Surrogate-model predictions

We ran ML-HSE06 on the Cl(O)–Ta(Ga) complex in beta-gallium oxide (remark: shallow levels aren't counted) and found that its charge-state transition level (2+/+) referenced to the VBM is 3.21 eV.

We ran ML-estimated HSE06 on the B(Hf)–C(O) complex in monoclinic hafnium oxide in P2₁/c and found that its binding energy for B(Hf)⁻ + C(O)⁶⁺ → (B(Hf)-C(O))⁵⁺ (positive means attraction) is 4.26 eV.

We ran estimated r2SCAN on diffusion of interstitial tungsten in θ-alumina (triply positive) and found that its migration barrier is 1.58 eV.

When the Nᵢ–Oᵢ complex in wurtzite gallium nitride is calculated with estimated HSE06, the binding energy for Nᵢ²⁺ + Oᵢ⁺ → (Nᵢ-Oᵢ)³⁺ (positive means attraction) is 1.38 eV.

When the As(Si)–Kᵢ complex in 4H-silicon carbide in P6₃mc is calculated with ML-estimated HSE06 (remark: shallow levels aren't counted), the charge-state transition level (2+/0) referenced to the VBM is 2.79 eV.

We ran ML-r2SCAN on Br migration by the interstitial mechanism in GeO2 in P3121 (α-quartz, charge +3) and found that its migration barrier is 1.2 eV.

We ran ML-estimated HSE06 on diffusion of interstitial niobium in monoclinic zirconia (singly positive) and found that its migration barrier is 2.59 eV.

When the Zn(Si)–Zr(Si) complex in alpha-quartz silica in P3₂21 is calculated with estimated HSE06 (remark: shallow levels aren't counted), the acceptor ionization energy (0/-) is 2.35 eV.

When the In(Si)–Pd(Si) complex in diamond cubic silicon is calculated with estimated HSE06, the binding energy for In(Si)⁰ + Pd(Si)⁺ → (In(Si)-Pd(Si))⁺ (positive means attraction) is 1.31 eV.

When Mn on Ga's site next to Ta on Ga's site in InGaZnO4 in P2/m (an ordered alloy) is calculated with ML-predicted HSE06 (remark: shallow levels aren't counted), the charge-state transition level (3+/2+) referenced to the VBM is 0.47 eV.

When the Al(In)–Mo(In) complex in bixbyite indium oxide in Ia3̄ is calculated with ML-predicted HSE06, the binding energy for Al(In)⁰ + Mo(In)⁺ → (Al(In)-Mo(In))⁺ (positive means attraction) is 0.01 eV.

When diffusion of interstitial bismuth in wurtzite aluminum nitride (singly positive) is calculated with ML-HSE06, the migration barrier is 1.24 eV.